# Predictions of a model fitted to DFT for materials that may not exist

When amorphous Ca64Co36 oxynitride with 32% N is calculated with ML-r²SCAN (remark: a learned potential made the glass), the static relative permittivity is 14.6.
We ran ML-r²SCAN on Sn2Au in P-421m and found that its Drude plasma frequency is 5.55 eV.
We ran ML-HSE on non-crystalline Sb<sub>33</sub>Ge<sub>19</sub>Te<sub>25</sub>S<sub>23</sub> (remark: a learned potential made the glass) and found that its predicted band gap (tail states excluded) is 1.45 eV.
When H<sub>25</sub>C<sub>19</sub>N<sub>5</sub>O<sub>8</sub> in Pca2<sub>1</sub>, No. 29 (at a temperature of 300 K) is calculated with ML-r²SCAN, the κ<sub>L</sub> (isotopically pure) is 1.29 W/m-K.
We ran ML-r2SCAN with HSE06 band edges on Mo<sub>2</sub>C/InAlAs<sub>2</sub> (110) (remark: this method failed a lab check) and found that its n-type Schottky barrier is 0.35 eV.
When the (221) surface of Ga<sub>2</sub>Sn<sub>3</sub>N in P4<sub>1</sub>32, No. 213 is calculated with ML-r²SCAN, the electron work function is 4.22 eV.
We ran ML-r2SCAN+rVV10 with HSE06 band edges on ML GaTe on a W (110) electrode (remark: this method failed a lab check) and found that its n-type Schottky barrier is 0.71 eV.
When P in an interstitial position in CaSi<sub>2</sub>O<sub>5</sub> in C2/c, No. 15 is calculated with an ML model of the study of a defect (r2SCAN, against HSE06's band edges) (remark: further charges may be stable), the defect formation energy at mid-gap under the most favorable growth conditions is 6.03 eV.